# Learned estimates of DFT results for real and hypothetical materials

When Sc2TiGaN (space group P4/mmm, tetragonal) is calculated with ML-r²SCAN, the v_t is 4.42 km s⁻¹.
We ran ML-r²SCAN on YIn3S6 (space group P21/m, monoclinic) (at 300 K) and found that its mode-heat-capacity-weighted average anharmonic linewidth as a percentage of frequency is 4.06.